A fitted model's guesses for materials that may not exist (not first-principles results).

[ML-r2SCAN meta-GGA] Zn₃As₂O₆ (space group P1̄): low-frequency dielectric constant = 6.9
[ML-r2SCAN and r2SCAN+rVV10] NaTlCl₂ (sodium thallium chloride) (space group P6₃/mcm): low-frequency dielectric constant = 12.6
[ML-r2SCANh] GaScO₃ (gallium scandium oxide) (space group P3̄1m): low-frequency dielectric constant = 16.0
[ML-r2SCAN meta-GGA] AlLa₇C₄O₁₈ (space group P1̄): low-frequency dielectric constant = 17.3